Rough figures, taken from calculations and perturbed at random.

For the silicon-oxygen pair (Si_N–Oᵢ) in beta-Si₃N₄ (remark: Si_N–O_i can rearrange into a lower defect; the host may rearrange around O_i(-2)), we find the approximate PBE0 complex binding energy for Si_N⁺ + Oᵢ²⁻ → (Si_N–Oᵢ)⁻ (energy cost of separating the pair) to be 3.5 eV.
Note that the approximate HSE06 hybrid DFT metastable (4+/3+) charge transition level below the CBM for an oxygen divacancy (VO–VO) in beta-Ga₂O₃ (C2/m) (remark: v_O–v_O(+4) has rearranged away from the named sites) is about 1.16 eV.
Evaluating the energy of segregation from the bulk for the indium dopant replacing silicon at site 2 of atomic plane 3 (coordinated by 4 Si) at the interface between silicon and amorphous Ti₀.₃₃Si₀.₆₇, sample 3 with approximate r2SCAN (VASP, relaxed) gives about -0.49 eV.
For a lanthanum–oxygen divacancy (VLa–VO) in rhombohedral perovskite LaAlO₃, the (+/0) charge transition level below the CBM expected from approximate HSE06 hybrid DFT is 5.0 eV.
The approximate HSE06+SOC value of the conduction-band edge of CdS₀.₁₈₇₅Se₀.₃₁₂₅Te₀.₅ above that of Zn₀.₄₃₇₅Mg₀.₅₆₂₅Te for Zn0.4375Mg0.5625Te/CdS0.1875Se0.3125Te0.5 on ZnTe(001) is -1.29 eV.
Property: metastable (+/0) charge transition level above the VBM; system: the nitrogen-hydrogen pair (N_O–Hᵢ) in monoclinic HfO₂; approximate HSE06 hybrid DFT value: 0.92 eV.
